Within ML-r2SCAN+rVV10, In3PS2 (Pmn21) is found to have a frequency of the highest phonon mode of 335 cm^-1.
Within ML-r²SCAN, Mg2Ta2NbGaO10 (P1) is found to have a frequency of the highest phonon mode of 858 cm^-1.